Values estimated by a neural network for possibly hypothetical materials

[ML-r²SCAN+rVV10] MgGeN2(100) (Pna21)/CsAu(110) (Pm-3m) interface (remark: this method failed a lab check): W_sep = 0.85 J m⁻²
[ML-r²SCAN+D3] amorphous As36Sb5Se59 (remark: a learned potential made the glass): form. energy = -0.04 eV atom⁻¹
[ML-r²SCAN+rVV10] Cu3Al(100) (Pmmn)/MgAl2O4(110) (Fd-3m) interface (remark: this method failed a lab check): W_sep = 1.24 J m⁻²
[ML-r²SCAN+rVV10] Ba5FeSb3 (Amm2, No. 38): average linear thermal expansivity at T = 300 K = 15.3 ppm/K
[ML-r2SCAN meta-GGA] TlLiSn2Br3Cl3 (R3, No. 146): r2SCAN electronic dielectric constant = 4.10
[ML-r²SCAN+rVV10 with HSE06 band edges] TiO(20-1) (C2/m) on an AlF3(10-14) (R-3c) substrate (remark: this method failed a lab check): Ec − EF at the interface = 2.68 eV
[ML-r²SCAN+rVV10 with HSE06 band edges] Ti2InN(0001) (P63/mmc) on a GeF2(101) (P212121) substrate (remark: this method failed a lab check): Ec − EF at the interface = 2.35 eV
[ML-HSE06 on a learned potential's paths] ZrPdGe (F-43m, No. 216), migration of the Zr interstitial, path: the easiest: migration barrier Em = 2.11 eV